Rough figures, taken from calculations and perturbed at random

Formula  Space group  System  Functional  Remark  Result
sinoite (Si2N2O)  -  substitutional C impurity at the N site (CN)  approximate HSE06  -  charge-state transition level (1+/0) referenced to the VBM -0.33 eV
α-Al2O3  R-3c, #167  C–Cl defect pair (CO–ClO)  approximate HSE06  the host may rearrange around C_O–Cl_O(+3)  charge-state transition level (3+/1+) referenced to the VBM 2.36 eV
HfSiO4  I41/amd  Y on Hf's site next to a vacancy of O  approximate HSE06  -  charge-state transition level (1-/2-) referenced to the VBM 7.08 eV
monoclinic ZrO2  P21/c  N on O's site next to Sc on Zr's site  approximate HSE06  -  charge-state transition level (1+/2-) referenced to the VBM 2.32 eV
bixbyite Y2O3  -  vacancy–vacancy defect pair (VO–VO)  approximate HSE06  -  charge-state transition level (0/1-) referenced to the VBM 5.05 eV
wurtzite AlN  P63mc  Be on Al's site next to Zn on Al's site  approximate HSE06  -  charge-state transition level (1-/2-) referenced to the VBM 1.45 eV
periclase (MgO)  -  Al–Al defect pair (AlMg–AlMg)  approximate HSE06  at or just beyond a band edge in HSE06  charge-state transition level (2+/0) referenced to the VBM 7.38 eV
α-quartz SiO2  P3221, #154  C–Ga defect pair (CO–GaSi)  approximate HSE06  C_O–Ga_Si(+1) has rearranged away from the named sites; C_O–Ga_Si can rearrange into a lower defect  charge-state transition level (1+/0) referenced to the VBM 4.26 eV
HfO2  Pca21  vacancy of Hf next to a vacancy of O  approximate HSE06  the host may rearrange around v_Hf–v_O(0)  charge-state transition level (0/2-) referenced to the VBM 1.59 eV
zinc-blende SiGe  F-43m  interstitial H, an ordered alloy  approximate HSE06  -  charge-state transition level (1+/1-) referenced to the VBM 0.14 eV
zincblende InP  F-43m, #216  P–P defect pair (PIn–PIn)  approximate HSE06  -  charge-state transition level (2+/0) referenced to the VBM 1.22 eV
tetragonal GeO2  -  F–vacancy defect pair (FO–VO)  approximate HSE06  at or just beyond a band edge in HSE06  charge-state transition level (0/1-) referenced to the VBM 3.48 eV
cubic diamond (C)  -  Ge–C defect pair (Ge_{C}–C_{i})  approximate HSE06  -  charge-state transition level (1+/0) referenced to the VBM 0.96 eV
h-BN  P63/mmc  Be on B's site next to a vacancy of B  approximate HSE06  Be_B–v_B(-3) may not be converged; Be_B–v_B can rearrange into a lower defect  charge-state transition level (2-/3-) referenced to the VBM 4.76 eV
hexagonal La2O3  -  Hf–Si defect pair (HfLa–SiLa)  approximate HSE06  the host may rearrange around Hf_La–Si_La(0); Hf_La–Si_La(-2) has rearranged away from the named sites; the host may rearrange around Hf_La–Si_La(-2)  charge-state transition level (0/2-) referenced to the VBM 4.62 eV
4H-SiC  P63mc, #186  O–O defect pair (OC–OC)  approximate HSE06  O_C–O_C(+4) may not be converged  charge-state transition level (4+/2+) referenced to the VBM 0.32 eV
rhombohedral LaAlO3  R-3c, #167  Mg–N defect pair (MgAl–NO)  approximate HSE06  -  charge-state transition level (1-/2-) referenced to the VBM 2.31 eV
ZB GaAs  -  Ga vacancy (VGa)  approximate HSE06  v_Ga can rearrange into a lower defect  charge-state transition level (0/1-) referenced to the VBM 0.66 eV
beta-Si3N4  -  B–C defect pair (BSi–CN)  approximate HSE06  -  charge-state transition level (2+/1+) referenced to the VBM 0.16 eV